# Values estimated by a neural network (not calculations)

monoclinic C₁₂H₇FeNO₃S₃ (P2₁); ML-r2SCAN+rVV10; ΔEf: -0.2 eV per atom
trigonal LiMgFeF₆ (lithium magnesium iron fluoride) (P3̄1c); ML-r2SCANh; ΔEf: -3.2 eV per atom
monoclinic intermetallic CsRbCdSn (P2₁/m); ML-DFT-r2SCAN; ΔEf: -0.3 eV per atom
ScMg5Rh6 (Cmmm); ML-DFT-r2SCAN; ΔEf: -0.6 eV per atom